Estimated by a model fitted to DFT

With ML-estimated HSE06, we obtain for a pair made of Cu at an interstitial site and Fe on the Hf site in m-HfO2 a pairing energy (> 0 is attractive) for (Fe_Hf-Cu_i)^2+ formed from Fe_Hf^0 + Cu_i^2+ of 0.91 eV.